ML-r2SCAN predicts that the (331) surface of MnPtZn2 (Fm-3m) has a surface energy of 1.46 J/m².

ML-r2SCAN predicts that the (01-12) surface of CsRbGe2O3 (R-3m) has a surface energy of 0.32 J/m².

ML-r2SCAN+rVV10 gives the (011) face of K<sub>6</sub>Cd<sub>2</sub>Br<sub>3</sub>Cl<sub>7</sub> (Pm, monoclinic) a surface energy of 0.27 J/m².

ML-PBEsol gives the (041) face of MgSn<sub>2</sub> intermetallic (Cmcm, orthorhombic) a surface energy of 0.54 J/m².

ML-r2SCAN gives the (10-14) face of plutonium manganese oxide Pu<sub>2</sub>MnO<sub>3</sub> (R-3m, rhombohedral) a surface energy of 1.03 J/m².

ML-r2SCAN gives the (11-20) surface of MgSc6In7Te14 (R-3) a surface energy of 0.33 J/m².

ML-r2SCAN predicts that the (321) surface of Dy2V (I4/mcm) has a surface energy of 1.13 J/m².

ML-r2SCAN gives the (101) face of BaIrZn<sub>3</sub> intermetallic (I4mm, tetragonal) a surface energy of 0.83 J/m².

ML-r2SCAN gives the (112) surface of SrNiAlSi2 (I-4m2) a surface energy of 0.99 J/m².

ML-r2SCAN predicts that the (001) face of Ti<sub>3</sub>SiO<sub>8</sub> (P-4m2, tetragonal) has a surface energy of 0.91 J/m².

ML-r2SCAN+U+rVV10 gives the (11-1) surface of Mg2NiO3 (C2/m) a surface energy of 1.59 J/m².

ML-r2SCAN gives the (100) face of Cs<sub>16</sub>Sn<sub>8</sub>I<sub>7</sub>Br<sub>24</sub>Cl (Cm, monoclinic) a surface energy of 0.10 J/m².

ML-r2SCAN predicts that the (120) facet of Co4NdN4 (P4_2/n) has a surface energy of 1.18 J/m².

ML-r2SCAN gives the (121) surface of Zr6RuO (P-1) a surface energy of 1.76 J/m².

ML-r2SCAN predicts that the (20-21) face of CsTi<sub>2</sub>SbO<sub>6</sub> (P6<sub>3</sub>, hexagonal) has a surface energy of 0.55 J/m².

ML-r2SCAN predicts that the (0001) face of V<sub>3</sub>Co<sub>4</sub>Cr intermetallic (R-3m, rhombohedral) has a surface energy of 2.80 J/m².

ML-r2SCAN gives the (21-31) surface of Sr3CuIn3Si2 (P-62m) a surface energy of 0.76 J/m².

ML-r2SCAN gives the (010) face of Sc<sub>5</sub>Ga<sub>6</sub>Al intermetallic (Immm, orthorhombic) a surface energy of 1.17 J/m².

ML-r2SCAN+rVV10 predicts that the (121) face of Sr<sub>3</sub>BSbN<sub>2</sub> (Pnma, orthorhombic) has a surface energy of 0.80 J/m².

ML-r2SCAN gives the (20-1) face of manganese rhodium sulfide MnRh<sub>2</sub>S<sub>4</sub> (C2/m, monoclinic) a surface energy of 0.52 J/m².

ML-r2SCAN predicts that the (112) face of Ca<sub>3</sub>Au<sub>4</sub>Ga<sub>4</sub> intermetallic (Immm, orthorhombic) has a surface energy of 0.83 J/m².

ML-r2SCAN+rVV10 gives the (01-11) face of RbClO<sub>3</sub> (R3m, rhombohedral) a surface energy of 0.26 J/m².

ML-r2SCAN predicts that the (114) face of NiNb<sub>12</sub>Al<sub>3</sub> intermetallic (Pmmm, orthorhombic) has a surface energy of 2.33 J/m².

ML-r2SCAN+rVV10 gives the (102) face of cesium silver uranium selenide CsAgUSe<sub>3</sub> (Cmcm, orthorhombic) a surface energy of 0.52 J/m².